Surrogate-model predictions

LaMg(111)/cubic PbTiO3(110) interface
functional: ML-r²SCAN+rVV10
remark: this method failed a lab check: work of separation
work of separation: 2.4 J/m²

Ru(10-11)/Ti2AlN(0001) interface
functional: ML-r²SCAN+rVV10
work of separation: 6.4 J/m²

fcc Co(111)/AlInAs2(100) [zincblende (110)] interface
functional: ML-r²SCAN+rVV10
remark: this method failed a lab check: work of separation
work of separation: 2.1 J/m²

P63/mcm Y5Si3(10-10) on I4/mmm TiAl3(101)
functional: ML-r²SCAN+rVV10
work of separation: 2.6 J/m²

P42/mnm RuO2(100) on Pm-3m SmRh(100)
functional: ML-r²SCAN+rVV10
work of separation: 4.5 J/m²

TbAs(100)/AuSn4(010) interface
functional: ML-r²SCAN+rVV10
work of separation: 0.8 J/m²

MnGa(001)/YGa2(11-20) interface
functional: ML-r²SCAN+rVV10
work of separation: 2.9 J/m²

Ti(10-11)/LiF(100) interface
functional: ML-r²SCAN+rVV10
remark: this method failed a lab check: work of separation
work of separation: 0.7 J/m²

Ta(100)/CuPN2(101) interface
functional: ML-r²SCAN+rVV10
remark: this method failed a lab check: work of separation
work of separation: 4 J/m²

Pnnm CuSe2(101) on I41/amd ZrSiO4(110)
functional: ML-r²SCAN+rVV10
remark: this method failed a lab check: work of separation
work of separation: 0.3 J/m²

In(101)/BiOBr(001) interface
functional: ML-r²SCAN+rVV10
remark: this method failed a lab check: work of separation
work of separation: 0.3 J/m²

Cr2AlC(10-10)/Ta4AlC3(0001) interface
functional: ML-r²SCAN+rVV10
work of separation: 3 J/m²